Approximate values from a learned model for possibly hypothetical materials.

[ML-r2SCAN] crystalline Ag3Ti/a-HfSiO4 stack (remark: a learned potential made the glass): unrelaxed interfacial separation energy per unit area = 1.44 J m⁻²
[ML-r2SCAN+rVV10] BaCuCrS3(131) surface (space group Cmcm): ionization potential (IP) = 4.21 eV